Estimates for ideal, clean interfaces

At the surrogate r²SCAN+rVV10 level, F-43m Li2AgSb(110) on I-42d AgInS2(110) shows a work of separation of 0.91 J/m².

At the surrogate r²SCAN+rVV10 level, trigonal CaMg2As2(10-11) on top of triclinic HfZrO4(101) [baddeleyite (-101)] shows a work of separation of 1.33 J/m².